Learned estimates of DFT results (not first-principles results):

[ML-r2SCAN shifted to the HSE06 gap] diyttrium dioxide sulfide (No. 164): direct absorption at 589 nm = 0.0 per μm
[ML-r2SCAN+rVV10 shifted to the HSE06 gap] ZnB2O4 (Pc): direct absorption at 589 nm = 0.0 per μm
[ML-r2SCAN shifted to the HSE06 gap] Cd2NpZrO6 (No. 225): direct absorption at 589 nm = 0.0 per μm
[ML-r2SCAN+rVV10 shifted to the HSE06 gap] Sc2TeSe2 (No. 139): direct absorption at 589 nm = 4.7 per μm